Estimated by a model fitted to DFT

ML-predicted r²SCAN+rVV10 predicts that P4/mmm CuAu(001) on R-3c GaF3(11-20) (remark: this method failed a lab check: work of separation) has a work of separation W_sep of 0.9 J/m2.
ML-predicted r²SCAN+rVV10 gives I-42d CuInS2(101) on I4/mmm Sr2ZnN2(001) a work of separation W_sep of 0.6 J/m2.
ML-predicted r²SCAN+rVV10 predicts that the hcp Lu(0001)/trigonal Ti₂O(011̄1) interface has a work of separation W_sep of 2.5 J/m2.
ML-predicted r²SCAN+rVV10 predicts that Immm K2PtS2(011) on R3m MoS2(0001) has a work of separation W_sep of 0.3 J/m2.